{"formula": "4H-SiC (000-1) covered by tetraberyllium boride", "xc": "ML-r2SCAN with HSE06 band edges", "remark": "this method failed a lab check", "Ec − EF at the interface [eV]": 1.95}
{"formula": "MnMgO₂", "sg": "No. 166", "xc": "ML-r2SCAN meta-GGA", "ε∞": 3.84}
{"formula": "V3SiS6", "sg": "Pnma", "xc": "ML-r2SCAN+rVV10", "modulus of rigidity [GPa]": 51}
{"formula": "calcium zirconate (001) (orthorhombic perovskite structure) with a titanium aluminide (101) overlayer", "xc": "ML-r2SCAN+rVV10 with HSE06 band edges", "Ec − EF at the interface [eV]": 1.02}
{"formula": "Ti₂FeNiAs₂", "sg": "No. 122", "xc": "ML-r2SCAN meta-GGA", "modulus of rigidity [GPa]": 96}
{"formula": "silicon (100) covered by diyttrium carbide, with interfacial P", "xc": "ML-r2SCAN with HSE06 band edges", "remark": "this method failed a lab check", "Ec − EF at the interface [eV]": 0.17}
{"formula": "Nb", "sg": "No. 229", "case": "Ru as a dilute alloying solute", "xc": "ML-r2SCAN meta-GGA", "dissolution energy from the elemental solute [eV]": -1.14}
{"formula": "β-(AlₓGa₁₋ₓ)₂O₃ (x = 0.125)/β-Ga₂O₃ heterojunction, strained to β-Al₀.₅In₀.₅GaO₃ (−201)", "xc": "an ML model of a dielectric-dependent hybrid + spin-orbit coupling", "remark": "this method failed a lab check", "band offset CBM(β-Ga₂O₃) − CBM(β-Al₀.₂₅Ga₁.₇₅O₃) [eV]": -0.16}